## Na24TaP7Se32 (Cm)
ML-r2SCANh results
volume: 26.4 Å³/atom

## cadmium calcium zirconium oxide Cd23CaZr4O32 (Cmmm)
ML-r2SCAN0 results
volume: 13.5 Å³/atom

## strontium magnesium germanide SrMgGe2 (P-3m1)
ML-r2SCAN results
volume: 24.7 Å³/atom

## ScCuLaPt intermetallic (F-43m)
ML-r2SCAN results
volume: 20.7 Å³/atom